According to ML-r2SCAN, B2CeCo2N (I4/mmm) has an ε2^inter(0.5 eV) of 29.

At the ML-r2SCAN+U level, the zinc iron tin fluoride ZnFeSnF6 (C2) shows a vib. free energy (100 K) of 37 meV atom⁻¹.

According to ML-r2SCAN+rVV10, Re(0001) on HfO2(210) (polar orthorhombic hafnia structure) (remark: this method failed a lab check) has a θc of 121 °.

At the ML-HSE06 level, Ce_Cd in cadmium titanium oxide Cd3TiO5 (P4/nmm) (remark: further charges may be stable) shows a (+/0) charge transition level below the CBM of 0.0 eV.

According to ML-r2SCAN+rVV10, the sodium strontium tantalum selenide NaSr3TaSe6 (R-3c) has a vib. free energy (100 K) of 17 meV atom⁻¹.

At the ML-r2SCAN+rVV10 level, the cesium oxide Cs2O3 (Cmc2_1) (at 300 kelvin) shows a phononic thermal diffusivity of 0.5 mm²/s.

At the ML-r2SCAN level, the Mn-Sr-Ga compound Mn2SrGa4 (Fd-3m) shows a real part ε1 of the complex permittivity for 633 nm light of 0.

At the ML-r2SCAN+U level, Ag2Mg3MnO16V4 (C2/m) shows a magnetic polarization J of 0.07 T.

At the ML-r2SCAN level, the Y-Pt-Zn compound YPtZn (P-62m) shows an ε2^inter(1.25 eV) of 28.

According to ML-r2SCAN, Zr2Ga3Al3 (Pmmm) has a 44 component of the elastic stiffness tensor in Voigt notation of 55 GPa.

According to ML-r2SCAN, ordered Sr3.5Ca0.5PtO6 (R32) has a ⟨ωph⟩ of 287 1/cm.

At the ML-r2SCAN level, the Mn-Rh-Pt compound MnRh2Pt (P4/mmm) shows an ε2^inter(0.5 eV) of 114.

At the ML-r2SCAN+rVV10 with HSE06 band edges level, discandium carbide (01-11)/yttrium fluoride (010) (remark: this method failed a lab check) shows a p-type Schottky barrier of 8.0 eV.

According to ML-r2SCAN+rVV10 and r2SCAN, Ac2Al4PuRb3Te12 (C2) has an effective mass of the hole polaron of 3.1 m0.

According to ML-r2SCAN with HSE06 band edges, Al on La's site in LaAlO3 (R-3c) (remark: further charges may be stable) has a (+/0) charge transition level below the CBM of 4.7 eV.

At the ML-r2SCAN level, the Hf-Mo-Al compound Hf2MoAl3 (P6_3/mmc) shows an ε2^inter(2 eV) of 22.

According to ML-r2SCAN, the Zr-Ti-Pt compound Zr2TiPt (P4/mmm) has a density of states at the Fermi level of 0.8 per eV per atom.

According to ML-r2SCAN, the indium nickel antimonide In3Ni2Sb (Fd-3m) has an absolute DOS spin polarization at EF of 4 %.

According to ML-r2SCAN, ordered Zr0.5Ti0.5Si2 (Amm2) has a smallest intraband plasma frequency of 2.1 eV.

At the ML-r2SCAN level, the ruthenium iridium oxide Ru2IrO5 (Pmn2_1) (remark: probably metallic, and in good metals electrons carry most of the heat) shows a κL,min of 1.6 W/m·K.

At the ML-r2SCAN + SOC level, Br2CI4Rb2 (I4/mmm) shows a spin splitting of the conduction band of 0 meV.

According to ML-r2SCAN shifted to the HSE06 gap + SOC, the Y-Ca-Bi compound YCa3Bi3 (P6_3/m) has a threshold energy for direct absorption of 10 per micrometer of 1.4 eV.

According to ML-r2SCAN with HSE06 band edges, Nb_Zr in lead zirconium titanium oxide Pb3ZrTi2O9 (Cm) (in the growth limit that most favours this defect) (remark: further charges may be stable) has a ΔEf(q = +1) with the Fermi energy at the VBM of -1.4 eV.

At the ML-r2SCAN level, Hf7Ga6HgN2 (Cmmm) shows a fraction of daylight transmitted by a 10-nm-thick film of 21 %.